Surrogate-model predictions

{"formula": "baddeleyite-type HfO2", "case": "Co-W pair (Co_i–W_Hf)", "xc": "surrogate HSE", "remark": "shallow levels aren't counted", "transition level above valence band (+4/+3) [eV]": 2.08}